Estimated by a model fitted to DFT

Im-3m Ta(110) on P63/mmc MnTe(10-12) was studied in ML-estimated r²SCAN+rVV10 (remark: this method failed a lab check: work of separation), where its work of separation W_sep equals 2.14 J/m2. Within ML-estimated r²SCAN+rVV10, I4/m Ti5Te4(110) on P63/mmc Cd(10-11) is found to have a work of separation W_sep of 0.81 J/m2. P2₁/c Pt₅Se₄ (001) on a P6₃/mmc PtSb (101̄0) substrate was studied in ML-estimated r²SCAN+rVV10, where its work of separation W_sep equals 0.92 J/m2. Within ML-estimated r²SCAN+rVV10, P6₃/mmc Hf (0001) on a R3̄m AgInO₂ (011̄2) substrate (remark: this method failed a lab check: work of separation) is found to have a work of separation W_sep of 4.34 J/m2. Pa3̄ PdAs₂ (100) on a Pm3̄m TbHg (100) substrate was studied in ML-estimated r²SCAN+rVV10, where its work of separation W_sep equals 3.05 J/m2. Im3̄m K (100) on a Fd3̄m TiW (111) [bcc (111)] substrate was studied in ML-estimated r²SCAN+rVV10, where its work of separation W_sep equals 0.85 J/m2. Within ML-estimated r²SCAN+rVV10, the Ta-terminated TaN (101̄1) (tungsten carbide structure)/Be (0001) interface (remark: this method has passed no lab check, and failed one on pairs that react) is found to have a work of separation W_sep of 4 J/m2. Pm3̄m Ti₃AlC (111) on a P2₁/m Pt₆Si₅ (001) substrate was studied in ML-estimated r²SCAN+rVV10, where its work of separation W_sep equals 4.35 J/m2.